Surrogate-model predictions

| crystal | symmetry | system | method | association energy for Mg_Ga(-1) + Sc_Ga(0) → Mg_Ga–Sc_Ga(-1) [eV] |
|---|---|---|---|---|
| beta-Ga2O3 | C2/m | complex of a Mg atom occupying a Ga site and a Sc atom occupying a Ga site | ML-predicted HSE06 | 0.04 |